Surrogate-model predictions

Calculations on F on N's site next to interstitial Ga in wurtzite GaN in P63mc with ML-predicted HSE06 yield a binding energy ((F$_{\mathrm{N}}$–Ga$_{\mathrm{i}}$)[0] formed from F$_{\mathrm{N}}$[0] + Ga$_{\mathrm{i}}$[+] + e⁻, > 0 is attractive) of 1.93 eV.

Calculations on B on Si's site next to interstitial O in 3C-SiC in F-43m with estimated HSE06 yield a binding energy ((B$_{\mathrm{Si}}$–O$_{\mathrm{i}}$)[−] formed from B$_{\mathrm{Si}}$[−] + O$_{\mathrm{i}}$[0], > 0 is attractive) of 0.77 eV.

With ML-predicted HSE06, we obtain for the N$_{\mathrm{O}}$-Te$_{\mathrm{O}}$ associate in m-hafnium(IV) oxide (remark: shallow levels aren't counted) a (3+/+) charge transition level above the VBM of 1.92 eV.

Calculations on S on O's site next to interstitial Li in theta-Al2O3 in C2/m with estimated HSE06 yield a binding energy ((S$_{\mathrm{O}}$–Li$_{\mathrm{i}}$)[3+] formed from S$_{\mathrm{O}}$[2+] + Li$_{\mathrm{i}}$[+], > 0 is attractive) of -0.86 eV.